# Properties predicted by machine learning

TlPuCl₅ [C2/c, no. 15] | ML-r²SCAN+U+rVV10 | speed of sound (longitudinal): 2.40 km s⁻¹